This document contains no calculations or measurements, only machine-learned estimates of what each named method would give. Some random noise has been added.

The ML-estimated r2SCAN data give the bulk-to-interface segregation energy for the F_i defect at the junction of CuGa2 (relaxed from COD 1524302) and Si(111) (remark: an idealized interface) as -1.5 eV.
System: the Zn_i defect at the junction of BeAu (relaxed from COD 1510595) and Si(111) (remark: an idealized interface); functional: ML-estimated r2SCAN; segregation energy (negative when the best interface site is more stable than a site inside the semiconductor): -1.65 eV.
System: an extra S atom between lattice sites sitting between the GdSi2 film and the Si(001) surface (remark: an idealized interface); functional: ML-estimated r2SCAN; segregation energy: -4.18 eV.
The predicted minimum segregation energy (interface minus semiconductor interior, at the most favourable site) for a single Te atom replacing Si at the interface of HfMo2 on Si(110) (remark: an idealized interface), using ML-estimated r2SCAN, is -1.9 eV.
Question: For Mo3Si (A15) on Si(110) with an interstitial Mo atom at the interface (remark: an idealized interface), what is the segregation energy (best interface site versus semiconductor bulk, negative values favour pile-up) in ML-estimated r2SCAN? Answer: -2.22 eV.
The value we adopt for the ML-estimated r2SCAN segregation energy of the Pt2Si/SiGe(001) heterointerface hosting an extra Mn atom between lattice sites (remark: an idealized interface) is -0.43 eV.
Turning to interstitial Fe at the interface between Ni3Ge and Si(110) (remark: an idealized interface), the ML-estimated r2SCAN dopant segregation energy (positive if the dopant prefers the semiconductor interior to every interface site) amounts to -2.6 eV.
Our ML-estimated r2SCAN estimate of the segregation energy (final minus initial energy as the dopant leaves the semiconductor interior for the best interface site) for the Be_Si substitutional defect at the boundary between Si(110) and a film of Nb3Sn (relaxed from COD 1523423) (remark: an idealized interface) is about -1.92 eV.
Method: ML-estimated r2SCAN; property: bulk-to-interface segregation energy; structure: substitutional Ga at the interface of VGe2 on Ge(110) (remark: an idealized interface); value: about -0.15 eV.
Modelling the Cl interstitial at an interface site in the Eu/Si(001) stack (remark: an idealized interface) with ML-estimated r2SCAN, one finds that the segregation energy (energy change on moving the dopant from inside the semiconductor to its most stable interface site) is -7.3 eV.
For a substitutional Be atom at the boundary between Si(110) and a film of Ta3Au (remark: an idealized interface), the ML-estimated r2SCAN dopant segregation energy is -2.5 eV.
Turning to the Sn-on-Si substitution sitting between the amorphous Si0.6Ca0.4O1.16N0.29 film and the SiGe(001) surface (remark: an idealized interface; a learned potential made the glass), the ML-estimated r2SCAN dopant segregation energy amounts to -0.2 eV.
With exchange and correlation described by ML-estimated r2SCAN, the segregation energy (energy change on moving the dopant from inside the semiconductor to its most stable interface site) for one Se atom in place of a host Ge atom in the interfacial region of PdIn/Ge(001) (remark: an idealized interface) is about -1.9 eV.
Method: ML-estimated r2SCAN; property: interface segregation energy; structure: an interstitial Co atom at the LaGe/SiGe(110) interface (remark: an idealized interface); value: about -1.6 eV.
This section concerns the Sc interstitial at the plane of contact between Zr5Pb3 and Si(001) (remark: an idealized interface), whose interfacial dopant segregation energy in ML-estimated r2SCAN is -1.8 eV.
We consider B at an interstitial site at the plane of contact between Sb and Si(110) (remark: an idealized interface), for which the ML-estimated r2SCAN segregation energy (minimum dopant energy over interface sites minus its energy within the semiconductor) is about -2.9 eV.
Within the ML-estimated r2SCAN approximation, the energy of segregation (dopant at the optimal interface site minus dopant in the semiconductor) for Te on the Si sublattice at the interface of amorphous Sn0.6Zn0.4O1.6 on Si(001) (remark: an idealized interface; a learned potential made the glass) takes the value about -2.0 eV.
